To the reader: each result here is what a machine-learned model estimates the named functional would give, not a calculation or measurement. Some random noise has been added.

For the work of separation (relaxed separated slabs minus the joined interface, per unit area, with the impurity on its preferred side) for TiAl(101) on Ti-ended Ti5Si3(0001) (Mn5Si3 structure) with 3.1e14 N atoms per square centimetre trapped beneath the film (remark: this method has passed no lab check, and failed one on pairs that react), the ML-predicted r2SCAN+rVV10 value is 2.9 J/m².
For a system consisting of the Re(0001)/Pb-ended tetragonal perovskite-type PbTiO3(100) boundary decorated with a sheet density of 8.4e14 O atoms per cm² (remark: not checked against measurements), the ML-predicted r2SCAN work of separation after relaxation is 0.15 J/m2.
Density functional theory with ML-predicted r2SCAN puts the work of adhesion (energy per area to part the interface into relaxed surfaces, leaving the impurity where the energy is lower) for the Ti(0001)/ScN(001) (rock salt structure) interface with 4.0e14 atoms/cm² of H (remark: not checked against measurements) at about 3.09 J/m2.
With ML-predicted r2SCAN, the segregation energy per atom (most stable interface position minus a position inside the semiconductor) for the Pt_i defect at the boundary between Si(111) and a film of Gd5Si3 (relaxed from COD 1533596) (remark: an idealized interface) is about -3.4 eV.
We consider a single Pt interstitial and Pt substituting for Zn in adjacent positions in the ZnTe lattice (remark: all defects neutral), for which the ML-predicted HSE06 pairwise binding energy is about 1.2 eV.
The ML-predicted HSE06 data give the binding energy (separated minus paired, all defects neutral) for a vacant N site and a single Pd atom replacing Ga side by side in wurtzite GaN as 2.94 eV.
With ML-predicted HSE06, the neutral binding energy (referenced to the two isolated neutral defects, positive if pairing is favoured) for a defect pair in silicon with interstitial Pt next to a single Y atom replacing Si is 2.7 eV.
Applied to a film of Cu(111) on SrF2(110) (fluorite structure) with 5.3 H atoms per square nanometre at the interface (remark: not checked against measurements), ML-predicted r2SCAN gives the relaxed film-substrate work of separation as 0.4 J/m².
We report the ML-predicted HSE06 binding energy (separated minus paired, all defects neutral) for the nearest-neighbour configuration of Co at a site normally held by Cu and one Cl atom in an interstitial position in cuprite Cu2O as about 2.4 eV.
If ML-predicted r2SCAN is used for the Si-on-Ge substitution at the boundary between Ge(001) and a film of Mo8P5 (relaxed from COD 1527600) (remark: an idealized interface), the resulting segregation energy per atom (most stable interface position minus a position inside the semiconductor) is about 0.1 eV.
Checked the ML-predicted r2SCAN interface segregation energy (lowest-energy interface site minus semiconductor bulk site) for the Au interstitial at the SiGe(001) face beneath a layer of Nb5Si3 (remark: an idealized interface) and got about -3.1 eV.
For a single Ti interstitial at the Au3Zn/Si(111) interface (remark: an idealized interface), the ML-predicted r2SCAN segregation energy (final minus initial energy as the dopant leaves the semiconductor interior for the best interface site) is -1.7 eV.
The value we adopt for the ML-predicted r2SCAN+rVV10 separation energy per unit area (after relaxation, impurity kept on the side that minimizes the energy) of the Cu(111)/scheelite-type HfGeO4(001) stack with an amount of O equivalent to 1/4 ML between the layers (remark: this method failed a lab check: a work of adhesion's change between two substrates) is 1.1 J/m2.
[ML-predicted HSE06] The neutral-pair binding energy for one Co atom in an interstitial position with Ni occupying one Si site as its nearest neighbour in 3C-SiC is 2.57 eV.
Question: For the nearest-neighbour pair of an interstitial Fe atom and a single Zr interstitial in germanium, what is the pairing energy (isolated neutral defects minus neutral pair, positive if bound) in ML-predicted HSE06? Answer: 1.9 eV.
Based on ML-predicted r2SCAN, the dopant segregation energy (best interface site relative to the semiconductor interior, negative if the interface is preferred) for the TaRh3/Si(110) heterointerface hosting an interstitial H atom (remark: an idealized interface) is estimated at about -1.01 eV.
